Estimates for ideal, clean interfaces

ML-predicted r2SCAN+rVV10 run on P6222 TaGe2(10-10) on Pna21 MgGeN2(100) (remark: this method failed a lab check: work of separation) finished: work of separation = 2.6 J m-2
ML-predicted r2SCAN+rVV10 run on NdScO3(101)/Ba2ZrO4(001) junction finished: work of separation = 1.84 J m-2
ML-predicted r2SCAN+rVV10 run on Ni2Ge(001)/WC(10-10) junction finished: work of separation = 4.31 J m-2
ML-predicted r2SCAN+rVV10 run on Bi2Ru2O7(100)/TiGa3(001) junction finished: work of separation = 2.57 J m-2
ML-predicted r2SCAN+rVV10 run on P63/mmc Ti(10-11) on P42/mnm MgF2(101) (remark: this method failed a lab check: work of separation) finished: work of separation = 1.2 J m-2
ML-predicted r2SCAN+rVV10 run on ThGe(100)/cubic HfO2(110) junction (remark: this method failed a lab check: work of separation) finished: work of separation = 1.35 J m-2
ML-predicted r2SCAN+rVV10 run on TbTe(100)/Y5Si3(10-10) junction finished: work of separation = 1.44 J m-2
ML-predicted r2SCAN+rVV10 run on P-6m2 LiPd(10-11) on Fm-3m TaC(100) finished: work of separation = 1.98 J m-2
ML-predicted r2SCAN+rVV10 run on MgAl2Se4(0001)/Ca2GeO4(100) junction finished: work of separation = 0.31 J m-2
ML-predicted r2SCAN+rVV10 run on FePd(001)/Ti2AlN(0001) junction finished: work of separation = 5.31 J m-2
ML-predicted r2SCAN+rVV10 run on Lu(0001)/TiO2(100) [P42/mnm] junction (remark: this method failed a lab check: work of separation) finished: work of separation = 2.83 J m-2
ML-predicted r2SCAN+rVV10 run on SrIn2P2(0001)/Bi2Se3(0001) junction finished: work of separation = 0.89 J m-2
ML-predicted r2SCAN+rVV10 run on P4/nmm TaMoN(001) on Fm-3m KH(100) (remark: this method failed a lab check: work of separation) finished: work of separation = 0.79 J m-2
ML-predicted r2SCAN+rVV10 run on Sr3As4(110)/Cu3TaTe4(100) junction finished: work of separation = 0.91 J m-2
ML-predicted r2SCAN+rVV10 run on Im-3m Cr(111) on Pm-3m TiRu(111) finished: work of separation = 5.77 J m-2
ML-predicted r2SCAN+rVV10 run on Pd(001) on NbB(010) (remark: this method has passed no lab check, and failed one on pairs that react) finished: work of separation = 4.85 J m-2